* Al2GaBN4 in P42/mmc: ML-DFT (r2SCAN) mean lattice thermal conductivity with one isotope of each element at 300 K by the Boltzmann equation in r2SCAN 63 W/(m K)
* Ga4SnSb2Se in I-4, temperature: 300: ML-r2SCAN+rVV10 mean lattice thermal conductivity with one isotope of each element at 300 K by the Boltzmann equation in r2SCAN 9.7 W/(m K)
* BiZn2CdCuSe5 in P1, temperature: 300: ML-r2SCAN+rVV10 mean lattice thermal conductivity with one isotope of each element at 300 K by the Boltzmann equation in r2SCAN 2.18 W/(m K)
* Tl2Ti3Sc4O15 in C2/c, temperature: 300: ML-DFT (r2SCAN) mean lattice thermal conductivity with one isotope of each element at 300 K by the Boltzmann equation in r2SCAN 2.30 W/(m K)